Predictions of a model fitted to DFT

We ran ML-r²SCAN+rVV10 on Fm-3m NaI(100) on Pnma YCuS2(001) (remark: this method failed a lab check) and found that its work of separation W_sep is 0.32 J/m2.
When platinum manganese (110) [P4/mmm] on a RbSmO₂ (101̄4) [R3̄m] substrate is calculated with ML-r²SCAN+rVV10 (remark: this method failed a lab check), the work of separation W_sep is 1.24 J/m2.
We ran ML-r²SCAN+rVV10 on AlTi₄N₃ (0001) [P6₃/mmc] on a 6H silicon carbide (101̄0) substrate (remark: this method failed a lab check) and found that its work of separation W_sep is 5.20 J/m2.
We ran ML-r²SCAN+rVV10 on molybdenum mononitride (112̄0) [P6₃mc] on a SrPd₂ (111) [Fd3̄m] substrate (remark: this method failed a lab check) and found that its work of separation W_sep is 2.37 J/m2.
When silver aluminate (101̄0) [P6₃/mmc] on a calcium fluoride (111) [Fm3̄m] substrate is calculated with ML-r²SCAN+rVV10 (remark: this method failed a lab check), the work of separation W_sep is 0.61 J/m2.
We ran ML-r²SCAN+rVV10 on tantalum arsenide (001) [I4₁md] on a Cu₃VS₄ (100) [P4̄3m] substrate, fit 2 (remark: this method failed a lab check) and found that its work of separation W_sep is 2.40 J/m2.
We ran ML-r²SCAN+rVV10 on lanthanum yttrium oxide (001) [Pnma] on a LaMg (100) [Pm3̄m] substrate, fit 2 (remark: this method failed a lab check) and found that its work of separation W_sep is 1.61 J/m2.
We ran ML-r²SCAN+rVV10 on zirconium digermanide (010) [Cmcm] on a CaGa₄O₇ (201̄) [C2/c] substrate (remark: this method failed a lab check) and found that its work of separation W_sep is 1.99 J/m2.
When ScAlN₂ (010) [Pmc2₁] [wurtzite (10-10)] on a copper gallium sulfide (101) [I4̄2d] substrate, fit 2 is calculated with ML-r²SCAN+rVV10 (remark: this method failed a lab check), the work of separation W_sep is 1.42 J/m2.
We ran ML-r²SCAN+rVV10 on I41/amd TiO2(101) on F-43m GaSb(110) (remark: this method failed a lab check) and found that its work of separation W_sep is 0.41 J/m2.
When aluminum (111) [Fm3̄m] on a zinc aluminum telluride (100) [I4̄] substrate is calculated with ML-r²SCAN+rVV10 (remark: this method failed a lab check), the work of separation W_sep is 0.38 J/m2.
When magnesium selenide (100) [Fm3̄m] on a gallium selenide (0001) [P6₃/mmc] substrate is calculated with ML-r²SCAN+rVV10 (remark: this method failed a lab check), the work of separation W_sep is 0.26 J/m2.
When lithium telluride (111) [Fm3̄m] on an aluminum nitride (112̄0) [P6₃mc] substrate is calculated with ML-r²SCAN+rVV10 (remark: this method failed a lab check), the work of separation W_sep is 0.75 J/m2.
When ZrMo₂ (111) [Fd3̄m] on a molybdenum monoboride (001) [I4₁/amd] substrate, fit 2 is calculated with ML-r²SCAN+rVV10 (remark: this method failed a lab check), the work of separation W_sep is 5.28 J/m2.
When titanium monosilicide (210) [Pnma] on a dizirconium carbide (100) [Pnma] substrate is calculated with ML-r²SCAN+rVV10 (remark: this method failed a lab check), the work of separation W_sep is 2.87 J/m2.
When P63/mmc V2GaC(0001) on P63mc ZnO(11-20) is calculated with ML-r²SCAN+rVV10 (remark: this method failed a lab check), the work of separation W_sep is 3.16 J/m2.
We ran ML-r²SCAN+rVV10 on ZrIr₃ (111) [Pm3̄m] on a Cu₂ZnSiTe₄ (110) [I4̄2m] substrate (remark: this method failed a lab check) and found that its work of separation W_sep is 2.30 J/m2.
We ran ML-r²SCAN+rVV10 on Immm Rb2PtS2(011) on I4/mmm NbPd3(112) (remark: this method failed a lab check) and found that its work of separation W_sep is 1.11 J/m2.
When Pm-3m SrTiO3(100) on Pnma GeSe(100) is calculated with ML-r²SCAN+rVV10 (remark: this method failed a lab check), the work of separation W_sep is 0.60 J/m2.
We ran ML-r²SCAN+rVV10 on Pm-3m SrMg(100) on Fm-3m Au(111) (remark: this method failed a lab check) and found that its work of separation W_sep is 2.57 J/m2.
When copper (100) [Fm3̄m] on an Ir₃Ge₇ (100) [Im3̄m] substrate is calculated with ML-r²SCAN+rVV10 (remark: this method failed a lab check), the work of separation W_sep is 2.58 J/m2.
When P-3m1 CaZn2P2(0001) on P63/mmc Nb2GaC(0001) is calculated with ML-r²SCAN+rVV10 (remark: this method failed a lab check), the work of separation W_sep is 2.93 J/m2.
When Nb₄AlC₃ (0001) [P6₃/mmc] on a boron nitride (0001) [P6₃/mmc] substrate is calculated with ML-r²SCAN+rVV10 (remark: this method failed a lab check), the work of separation W_sep is 0.77 J/m2.
When silver (100) [Fm3̄m] on a tantalum ditelluride (201̄) [C2/m] substrate is calculated with ML-r²SCAN+rVV10 (remark: this method failed a lab check), the work of separation W_sep is 0.99 J/m2.